## monoclinic ordered Sn0.5Ge0.5Te in Pm, temperature: 300
ML-r2SCAN results
mean lattice thermal conductivity with one isotope of each element at 300 K by the Boltzmann equation in r2SCAN: 2.16 W/(m K)

## tetragonal DyTeCl in P4/nmm, at 300 K
ML-r2SCAN+rVV10 results
isotopically pure lattice thermal conductivity: 3.5 W/(m K)

## rhombohedral CaSc2HfO6 in R3, temperature: 300
ML-r2SCAN results
mean lattice thermal conductivity with one isotope of each element at 300 K by the Boltzmann equation in r2SCAN: 8.4 W/(m K)

## monoclinic Hg2Al2S5 in P2_1
ML-r2SCAN results
mean lattice thermal conductivity with one isotope of each element at 300 K by the Boltzmann equation in r2SCAN: 0.80 W/(m K)

## rhombohedral SrC2O2N2 (strontium cyanate) in R3c, at 300 K
ML-r2SCAN results
isotopically pure lattice thermal conductivity: 1.03 W/(m K)

## La3InSe6 in P21212, at 300 K
ML-r2SCAN+rVV10 results
isotopically pure lattice thermal conductivity: 1.23 W/(m K)

## rhombohedral CaBi2S4 in R-3m, at 300 K
ML-r2SCAN+rVV10 results
isotopically pure lattice thermal conductivity: 3.3 W/(m K)

## tetragonal ZnAl2SiN4 in I-42m, temperature: 300
ML-r2SCAN+rVV10 results
mean lattice thermal conductivity with one isotope of each element at 300 K by the Boltzmann equation in r2SCAN: 83 W/(m K)

## rhombohedral ordered CaTe0.5Se0.5 in R-3m, at 300 K
ML-r2SCAN+rVV10 results
isotopically pure lattice thermal conductivity: 7.2 W/(m K)

## orthorhombic RbNbO3 (rubidium niobate) in F222, at 300 K
ML-r2SCAN results
isotopically pure lattice thermal conductivity: 1.45 W/(m K)

## orthorhombic Sn3(BO3)2 in Pnnm, at 300 K
ML-r2SCAN+U results
isotopically pure lattice thermal conductivity: 1.57 W/(m K)

## rhombohedral PdGeSe4 in R-3m, temperature: 300
ML-r2SCAN+rVV10 results
mean lattice thermal conductivity with one isotope of each element at 300 K by the Boltzmann equation in r2SCAN: 16.8 W/(m K)

## tetragonal KScOF2 in P4/mmm, at 300 K
ML-r2SCAN results
isotopically pure lattice thermal conductivity: 5.0 W/(m K)

## La2AgGaSe5 in P4bm, temperature: 300
ML-r2SCAN+rVV10 results
mean lattice thermal conductivity with one isotope of each element at 300 K by the Boltzmann equation in r2SCAN: 0.74 W/(m K)

## AlTi3Si3S12N in R3, temperature: 300
ML-r2SCAN results
mean lattice thermal conductivity with one isotope of each element at 300 K by the Boltzmann equation in r2SCAN: 4.8 W/(m K)

## Sr2Bi2O5 in P21/c, at 300 K
ML-r2SCAN results
isotopically pure lattice thermal conductivity: 1.62 W/(m K)

## orthorhombic CaAgCuCl4 in Imma, at 300 K
ML-r2SCAN results
isotopically pure lattice thermal conductivity: 0.59 W/(m K)

## monoclinic RbSiAsS4 in P2_1/m
ML-r2SCAN results
mean lattice thermal conductivity with one isotope of each element at 300 K by the Boltzmann equation in r2SCAN: 0.80 W/(m K)

## rhombohedral NaLuMg6S8 in R-3m, temperature: 300
ML-r2SCAN results
mean lattice thermal conductivity with one isotope of each element at 300 K by the Boltzmann equation in r2SCAN: 9.1 W/(m K)

## monoclinic Ca2HoTaO6 in P2_1/c
ML-r2SCAN results
mean lattice thermal conductivity with one isotope of each element at 300 K by the Boltzmann equation in r2SCAN: 3.11 W/(m K)

## Ni(BF4)F in P-1, at 300 K
ML-r2SCAN+U results
isotopically pure lattice thermal conductivity: 2.68 W/(m K)

## tetragonal NaTcO4 (sodium pertechnetate) in I4_1/a
ML-r2SCAN results
mean lattice thermal conductivity with one isotope of each element at 300 K by the Boltzmann equation in r2SCAN: 1.03 W/(m K)

## tetragonal In2SiSe in I-42d, at 300 K
ML-r2SCAN+rVV10 results
isotopically pure lattice thermal conductivity: 7.2 W/(m K)

## monoclinic RbErP2Te6 in P2_1/m, at 300 K
ML-r2SCAN results
isotopically pure lattice thermal conductivity: 0.39 W/(m K)

## monoclinic Li3Np2Mn4Zn2AgS12 in P2/c, temperature: 300
ML-r2SCAN+D4 results
mean lattice thermal conductivity with one isotope of each element at 300 K by the Boltzmann equation in r2SCAN: 1.00 W/(m K)

## rhombohedral SnNbN3 in R-3, at 300 K
ML-r2SCAN+rVV10 results
isotopically pure lattice thermal conductivity: 16.1 W/(m K)

## Y6Mg3S13 in P31c, at 300 K
ML-r2SCAN+rVV10 results
isotopically pure lattice thermal conductivity: 1.97 W/(m K)

## rhombohedral AcAl2BiF12 in R-3, at 300 K
ML-r2SCAN results
isotopically pure lattice thermal conductivity: 1.56 W/(m K)

## hexagonal Ca2TiO4 in P-62m
ML-r2SCAN results
mean lattice thermal conductivity with one isotope of each element at 300 K by the Boltzmann equation in r2SCAN: 3.3 W/(m K)

## double perovskite La2MgZrO6, at 300 K
ML-r2SCAN results
isotopically pure lattice thermal conductivity: 3.7 W/(m K)

## tetragonal MgGeN2 (magnesium germanium nitride) in I-4m2, at 300 K
ML-r2SCAN results
isotopically pure lattice thermal conductivity: 95 W/(m K)

## Lu3Ga5O12 garnet, at 300 K
ML-r2SCAN results
isotopically pure lattice thermal conductivity: 5.3 W/(m K)